Surrogate-model predictions for materials that may not exist (not simulated directly)

Crystal & Functional & Remark & Result \\
\hline
cubic BaF$_{2}$(111)/rhombohedral CuInO$_{2}$(01$\bar{1}$2) interface & ML-r²SCAN+rVV10 & this method failed a lab check & work of separation 0.78 J/m² \\
non-crystalline Si$_{0.61}$B$_{0.04}$N$_{0.35}$ (2.603 g/cc) & ML-r²SCAN+rVV10 & a learned potential made the glass & formation energy -0.49 eV/atom \\